Machine-learning estimates, not calculations

At the ML-r2SCAN+rVV10 level, L10 NbIr(110) on a TiSi2(111) (Fddd) substrate shows a work of separation of 4.15 J/m². According to ML-r2SCAN+rVV10, orthorhombic PtF4(110) on a hexagonal TlInS2(0001) substrate has a work of separation of 1.36 J/m². At the ML-r2SCAN+rVV10 level, tetragonal Li2CN2(101) on a monoclinic MgV2O6(001) substrate shows a work of separation of 0.86 J/m². According to ML-r2SCAN+rVV10, rock-salt InTe(111) on a fluorite-type NiSi2(110) substrate has a work of separation of 1.19 J/m². According to ML-r2SCAN+rVV10, cubic BaNbO3(100) on a bcc Li(111) substrate has a work of separation of 1.49 J/m². At the ML-r2SCAN+rVV10 level, TiSi2(010) (Fddd) on a tetragonal Ta2Se(001) substrate shows a work of separation of 0.59 J/m². According to ML-r2SCAN+rVV10, β-Ta2N(11-2-1) on an orthorhombic Cu2SnTe3(010) substrate has a work of separation of 2.21 J/m². At the ML-r2SCAN+rVV10 level, bcc Nb(110) on a L12 Ni3Si(110) substrate shows a work of separation of 4.64 J/m². According to ML-r2SCAN+rVV10, B2 YAg(111) on a tetragonal Mo3B2(100) substrate has a work of separation of 3.2 J/m². According to ML-r2SCAN+rVV10, trigonal TiTe2(0001) on an orthorhombic TiGe2(010) substrate has a work of separation of 0.57 J/m². According to ML-r2SCAN+rVV10, monoclinic TaAs2(10-1) on a cubic Laves phase YNi2(100) substrate has a work of separation of 2.86 J/m². According to ML-r2SCAN+rVV10, orthorhombic ZrSi(010) on a hexagonal MoS2(0001) substrate (remark: this method failed a lab check: work of separation) has a work of separation of 0.41 J/m². According to ML-r2SCAN+rVV10, cubic ScPd3(100) on a hexagonal VB2(10-12) substrate has a work of separation of 3.81 J/m². According to ML-r2SCAN+rVV10, cubic Cu3Au(100) on a trigonal Si3N4(10-10) substrate (remark: this method failed a lab check: work of separation) has a work of separation of 2.14 J/m². At the ML-r2SCAN+rVV10 level, cubic RuAl(100) on a L10 MnPt(101) substrate shows a work of separation of 4.61 J/m². According to ML-r2SCAN+rVV10, hexagonal Co(10-10) on an orthorhombic Ru5Si3(100) substrate has a work of separation of 4.52 J/m². According to ML-r2SCAN+rVV10, Pbcn Mo2C(111) on R-3c Ga2O3(01-12) (remark: this method failed a lab check: work of separation) has a work of separation of 2.23 J/m². According to ML-r2SCAN+rVV10, cubic AuZn(100) on a cubic PbTe(100) substrate (remark: this method failed a lab check: work of separation) has a work of separation of 1.12 J/m². According to ML-r2SCAN+rVV10, tetragonal ZrH2(112) on an orthorhombic Sr2Nb2O7(010) substrate (remark: this method failed a lab check: work of separation) has a work of separation of 1.54 J/m². According to ML-r2SCAN+rVV10, α-W(111) on a cubic Laves phase ZrW2(100) substrate has a work of separation of 5.97 J/m². According to ML-r2SCAN+rVV10, cubic Fe(110) on a tetragonal NiSi3P4(102) substrate (remark: this method failed a lab check: work of separation) has a work of separation of 3.54 J/m². At the ML-r2SCAN+rVV10 level, bcc Nb(110) on a trigonal SiTe2(10-10) substrate shows a work of separation of 2.94 J/m². At the ML-r2SCAN+rVV10 level, cubic FeNi3(100) on a fcc Co(110) substrate shows a work of separation of 4.65 J/m². According to ML-r2SCAN+rVV10, hexagonal Cr2AlC(0001) on a hexagonal BaAg5(0001) substrate has a work of separation of 3.05 J/m². At the ML-r2SCAN+rVV10 level, Cmmm BiTi8O7(010) on P63/m PrBr3(10-10) (remark: this method failed a lab check: work of separation) shows a work of separation of 0.58 J/m². At the ML-r2SCAN+rVV10 level, MoSi2-type OsAl2(001) on a rhombohedral KPrS2(10-14) substrate shows a work of separation of 0.8 J/m². At the ML-r2SCAN+rVV10 level, α-Li3N(10-10) on a tetragonal SrMoO4(112) substrate shows a work of separation of 0.72 J/m². At the ML-r2SCAN+rVV10 level, R-3m PtCoO2(01-12) on Pmn21 Cu3PSe4(010) (remark: this method failed a lab check: work of separation) shows a work of separation of 1.18 J/m². According to ML-r2SCAN+rVV10, P-31m Ta2N(0001) on Fm-3m Co2FeAl(111) has a work of separation of 5.51 J/m². At the ML-r2SCAN+rVV10 level, MoSi2-type TaNi2(110) on a hexagonal BaAg5(0001) substrate shows a work of separation of 2.57 J/m². According to ML-r2SCAN+rVV10, cubic TiIr3(100) on a TaN(10-11) (P-6m2) substrate has a work of separation of 5.44 J/m². At the ML-r2SCAN+rVV10 level, trigonal Ta2C(10-10) on a cubic TiN(100) substrate shows a work of separation of 3.36 J/m².